ML-r2SCAN gives AgCu₂Sc (space group Cmcm, orthorhombic) a reflectance at 450 nm of 45.3 %.
ML-r²SCAN+rVV10 gives Sr2GaBr (space group Cmcm) a crystallographic density Dx of 4.18 g/cm^3.
ML-r²SCAN shifted to the HSE06 gap gives AgSrAs (space group Pnma, orthorhombic) a Δn(λ → ∞) of 0.217.
ML-r2SCAN predicts that MoTe (space group Cmcm) has a zero-point energy of 27.6 meV atom⁻¹.
ML-r²SCAN+rVV10 predicts that LaCu₂ (101̄0) (P6/mmm) with an YSi₂ (101̄1) (P6/mmm) overlayer has a V_CPD of -0.02 eV.
ML-r2SCAN predicts that FeIn₂ZnGe₂ (space group Pmn2₁, orthorhombic) has a N(EF) of 0.297 per eV per atom.
ML-r²SCAN+U shifted to the HSE06 gap predicts that Ni₂MgO₃ (space group P3̄m1, trigonal) has a Δn(λ → ∞) of 0.0056.
ML-r2SCAN gives TaSmO₄ (space group I4₁/a, tetragonal) an IIR of the strongest band of 2245 km/mol.
ML-r²SCAN+rVV10 predicts that Hg₃₂Be₆GeReSe₄₀ (space group P4̄, tetragonal) has an E_coh of 2.39 eV/atom.
ML-r²SCAN+rVV10 gives Sr(001) on V-ended V3Si(001) (A15 structure) (remark: this method failed a lab check) a contact angle of 0 deg.
ML-r2SCAN predicts that Cd2OSe (space group I-42d) has an atomization energy per atom with SOC of 2.76 eV/atom.
ML-r2SCAN gives AgPd₃Y₂Ge₄ (space group P4̄m2, tetragonal) an interband contribution to ε2 at 1.5 eV of 17.8.
ML-r2SCAN gives ZnRhZrY (space group F4̄3m, cubic) a universal anisotropic index of 0.132.
ML-r²SCAN+rVV10 gives RbN₃ (001) (I4/mcm) with a BeS (110) (F4̄3m) overlayer an interface dipole Δ of 1.28 eV.
ML-r2SCAN gives a ScIn₃O₆(112̄0) slab (space group R3̄, rhombohedral) (from the bulk band edges) an EA of 3.62 eV.
ML-r2SCAN predicts that NbMnGaC (space group P-3m1) has a ρλ product along the best axis of 13.9 ×10⁻¹⁶ Ω m².
ML-r2SCAN predicts that V₄SiCuC₂ (space group P6̄m2, hexagonal) has an energy of the lowest-lying plasmon of 17.8 eV.
ML-r²SCAN+rVV10 predicts that ThTe (110) (Pm3̄m) with a Li (100) (Im3̄m) overlayer has a V_CPD of 0.41 eV.
ML-r2SCAN predicts that Sn₄Sc₃GeSe₂S₄ (space group P2/m, monoclinic) has an average speed of sound of 2.72 km s⁻¹.
ML-r2SCAN gives CsLiHfS3 (space group Cmcm) a hydrostatic bulk modulus of 35 GPa.
ML-r2SCAN gives Rh₆ZrSi₂ (space group P4/mmm, tetragonal) a reflectance at 650 nm of 62.3 %.
ML-r2SCAN gives BiPd₈As₂ (space group R3̄m, rhombohedral) a ΔHf (incl. SOC) of -0.30 eV/atom.
ML-r²SCAN, against HSE06's band edges predicts that phosphorus incorporated on the silicon sublattice in CdCs₂SiO₂Se₂ (space group C2, monoclinic) has a deepest defect transition level, from the nearer of the VBM and CBM of 0.86 eV.
ML-r²SCAN+U+rVV10 gives NaSrPuCl6 (space group P-31c) a total magnetic moment per atom of 0.528 μB/atom.
ML-r2SCAN gives HfLaRh2 (space group P4/mmm) a N(EF) of 0.69 per eV per atom.
ML-r²SCAN+U gives ErAl3Fe4O12 (space group Im-3) a spacing between the uppermost valence band and the next one of like spin of 0.000 eV.
ML-r²SCAN+U gives SbIrAsO6 (space group P-31c) a spin polarization P of the electric current of -30 %.
ML-r2SCAN predicts that Cu₃YAs₂ (space group P3̄m1, trigonal) has an unscreened free-carrier plasma energy ħω_p of 2.18 eV.
ML-r²SCAN+U predicts that Ra3Gd2Cr2Ti3O15 (space group Cmmm) has a gap to the next-higher conduction band in the same spin channel of 0.04 eV.
ML-r²SCAN+U shifted to the HSE06 gap predicts that La₂YO₅ (space group Pnma, orthorhombic) has a direct absorption onset at α = 10 μm⁻¹ of 2.22 eV.
ML-r2SCAN gives a CuPt₂La₃(102) slab (space group Pnma, orthorhombic) a mean in-plane tensile surface stress of 0.79 N/m.
ML-r²SCANh, of the electrons alone, at long wavelengths predicts that V₆NbBiSr₄O₂₂ (space group P1, triclinic) has a birefringence Δn of 0.162.